# Predictions of a model fitted to DFT for possibly hypothetical materials (not calculations)

ML-r2SCAN run on B2BeRe2 (1 1 1) [P4/mbm] finished: adsorption energy of NH3 by r2SCAN = -1.4 eV
ML-HSE06 with spin–orbit coupling run on Si0.9375Ge0.03125Sn0.03125/Zn0.3125Mg0.6875Se on Si(110) (remark: this method failed a lab check) finished: hole barrier from the first layer into the second = 1.3 eV
ML-r2SCAN run on BeGeSb2 [I-42d] finished: mean lattice thermal conductivity with one isotope of each element at 300 K by the Boltzmann equation in r2SCAN = 41 W/(m K)
ML-r2SCAN+rVV10 run on amorphous Si92Hf8 oxynitride with 71% N (remark: a learned potential made the glass) finished: formation energy = -1.6 eV/atom
ML-r2SCAN+rVV10 with HSE06 band edges run on tetragonal CoPt (100)/rhombohedral RbSmS2 (0001) contact (remark: this method failed a lab check; 4f levels left out) finished: electron barrier = 2.8 eV
ML-r2SCAN run on CsInSe2 [C2/c] finished: static dielectric constant = 9
ML-HSE06 with spin–orbit coupling run on interface of InP with InxAl1−xAs (x = 0.4375), strained to Si (110) (remark: this method failed a lab check) finished: electron barrier from the first layer into the second = 0.2 eV
ML-r2SCAN run on Mg4HfN4 [R-3m], (11-23) surface, from the bulk band edges finished: ionization potential = 3.8 eV